Ba2NaS4 [Ama2], at 300 K; ML-r2SCAN+rVV10; lattice component of thermal conductivity (κ_l) 1.03 W/(m·K)
ordered CdTe0.25Se0.5S0.25 [I-42m, tetragonal]; ML-r2SCAN+rVV10 and r2SCAN; largest thickness-shear coupling k² 2.1 %
AlO12V3W [C2/m, monoclinic]; ML-DFT-r2SCAN; ω_LO,max 1103 cm⁻¹
Nb3AlFe8Sn3 [P3]; ML-DFT-r2SCAN; 13 component of the elastic stiffness tensor in Voigt notation 79 GPa
Na6HgF8 [Fm-3m]; ML-DFT-r2SCAN; longitudinal elastic wave velocity (v_l) 4.39 km/s
Mg2CoO2Cl2 [Cmcm]; ML-DFT-HSE06; reflectivity below the band gap 0.080
Ag3Cu4Sc9 [P4/mmm, tetragonal]; ML-DFT-r2SCAN; Young's modulus 96 GPa
ordered Ba0.5Ca0.5CrO4 [R-3, rhombohedral], absolute temperature 300 K; ML-DFT-r2SCAN; median group speed of heat-conducting phonon modes 2.13 km/s